Estimated by a model fitted to DFT

When the ($\mathrm{Si_{N}}$ + $\mathrm{I_{N}}$) complex in w-AlN is calculated with ML-HSE06 (remark: shallow levels aren't counted), the (+4/+3) charge transition level above the VBM is 0.38 eV.

When O interstitial migration in wurtzite GaN (P6$_3$mc) (q=+2) is calculated with surrogate r2SCAN, the migration barrier is 1.87 eV.

We ran ML-predicted HSE06 on the ($\mathrm{K_{i}}$ + $\mathrm{Ag_{C}}$) complex in diamond (C) and found that its E$_{bind}$ for E$_F$ = E$_v$ + E$_g$/2 (positive if bound) is 3.28 eV.

We ran ML-estimated HSE06 on the ($\mathrm{Ti_{B}}$ + $\mathrm{S_{N}}$) complex in h-BN and found that its E$_{bind}$ for n-type limit, E$_F$ = E$_c$ (positive if bound) is 1.44 eV.

When the ($\mathrm{N_{O}}$ + $\mathrm{In_{Hf}}$) complex in ferroelectric orthorhombic HfO$_2$ is calculated with surrogate HSE06, the E$_{bind}$ for ($\mathrm{In_{Hf}}$–$\mathrm{N_{O}}$)$^{0}$ from $\mathrm{In_{Hf}}^{-1}$ + $\mathrm{N_{O}}^{+1}$ (positive if bound) is 0.47 eV.

When the ($\mathrm{Cl_{i}}$ + $\mathrm{Au_{Si}}$) complex in diamond cubic Si is calculated with ML-HSE06, the E$_{bind}$ for neutral defects (positive if bound) is 1.64 eV.

We ran ML-HSE06 on the ($\mathrm{Sn_{Si}}$ + $\mathrm{Ba_{Si}}$) complex in HfSiO$_4$ (I4$_1$/amd) (remark: shallow levels aren't counted) and found that its (0/-1) charge transition level above the VBM is 2.32 eV.

When the ($\mathrm{W_{Zr}}$ + $\mathrm{C_{O}}$) complex in baddeleyite (ZrO$_2$) is calculated with surrogate HSE06 (remark: shallow levels aren't counted), the (0/-1) charge transition level above the VBM is 4 eV.

When the ($\mathrm{Sn_{Ge}}$ + $\mathrm{Mg_{Si}}$) complex in zinc-blende Si$_{0.5}$Ge$_{0.5}$ (atomically ordered alloy) is calculated with surrogate HSE06, the E$_{bind}$ for ($\mathrm{Mg_{Si}}$–$\mathrm{Sn_{Ge}}$)$^{0}$ from $\mathrm{Mg_{Si}}^{0}$ + $\mathrm{Sn_{Ge}}^{0}$ (positive if bound) is 0.32 eV.

When the ($\mathrm{Y_{Ti}}$ + $\mathrm{Nb_{Sr}}$) complex in tetragonal SrTiO$_3$ (I4/mcm) is calculated with ML-predicted HSE06, the E$_{bind}$ for neutral defects (positive if bound) is 3.21 eV.

We ran ML-HSE06 on Ta interstitial migration in θ-Al$_2$O$_3$ (C2/m) (q=+4) and found that its migration barrier is 1.87 eV.

When $\mathrm{V_{Zr}}$-mediated $\mathrm{Y_{Zr}}$ diffusion in rock-salt ZrN (Fm$\bar{3}$m) is calculated with ML-predicted r2SCAN, the migration barrier is 3.87 eV.

We ran estimated HSE06 on In on Zn's site next to O on Se's site in zinc-blende ZnSe (F-43m) and found that its E$_{bind}$ for ($\mathrm{In_{Zn}}$–$\mathrm{O_{Se}}$)$^{+1}$ from $\mathrm{In_{Zn}}^{+1}$ + $\mathrm{O_{Se}}^{0}$ (positive if bound) is 0.15 eV.

We ran ML-predicted HSE06 on Si on W's site next to a vacancy of W in 2H-WSe2 (P63/mmc) and found that its E$_{bind}$ for neutral defects (positive if bound) is 0.82 eV.

We ran ML-predicted HSE06 on the ($\mathrm{N_{i}}$ + $\mathrm{N_{O}}$) complex in monoclinic Ga$_2$O$_3$ (remark: shallow levels aren't counted) and found that its (+4/+3) charge transition level above the VBM is 0.69 eV.

When the ($\mathrm{O_{i}}$ + $\mathrm{V_{Hf}}$) complex in ordered Hf$_{0.5}$Zr$_{0.5}$O$_2$ (Pc) (atomically ordered alloy) is calculated with ML-estimated HSE06 (remark: shallow levels aren't counted), the (-2/-4) charge transition level above the VBM is 2.26 eV.

When the ($\mathrm{Hf_{Ge}}$ + $\mathrm{Cl_{O}}$) complex in alpha-quartz GeO$_2$ is calculated with ML-HSE06, the E$_{bind}$ for ($\mathrm{Cl_{O}}$–$\mathrm{Hf_{Ge}}$)$^{+1}$ from $\mathrm{Cl_{O}}^{+1}$ + $\mathrm{Hf_{Ge}}^{0}$ (positive if bound) is 0.15 eV.

We ran surrogate HSE06 on Si on N's site next to interstitial K in β-Si3N4 (P63/m) (remark: shallow levels aren't counted) and found that its (0/-2) charge transition level above the VBM is 5.13 eV.

When the ($\mathrm{N_{i}}$ + $\mathrm{Y_{Ga}}$) complex in InGaZnO$_4$ (P2/m) (atomically ordered alloy) is calculated with ML-HSE06 (remark: shallow levels aren't counted), the (+2/+1) charge transition level above the VBM is 0.99 eV.

When P on O's site next to interstitial F in Cu2O (Pn-3m) is calculated with surrogate HSE06 (remark: shallow levels aren't counted), the (+2/0) charge transition level above the VBM is 0.5 eV.

When the ($\mathrm{Y_{In}}$ + $\mathrm{Li_{In}}$) complex in bixbyite In$_2$O$_3$ is calculated with ML-predicted HSE06 (remark: shallow levels aren't counted), the (0/-1) charge transition level above the VBM is 1.07 eV.

When Ag interstitial migration in rock-salt MgO (Fm$\bar{3}$m) (q=0) is calculated with ML-predicted HSE06, the migration barrier is 0.3 eV.

When a defect pair of Mn replacing Y and Ca replacing Y in cubic Y2O3 is calculated with ML-HSE06, the E$_{bind}$ for ($\mathrm{Ca_{Y}}$–$\mathrm{Mn_{Y}}$)$^{0}$ from $\mathrm{Ca_{Y}}^{-1}$ + $\mathrm{Mn_{Y}}^{+1}$ (positive if bound) is 0.49 eV.

We ran surrogate HSE06 on the ($\mathrm{N_{O}}$ + $\mathrm{Hf_{Zn}}$) complex in wurtzite ZnO and found that its E$_{bind}$ for p-type limit, E$_F$ = E$_v$ (positive if bound) is -1.33 eV.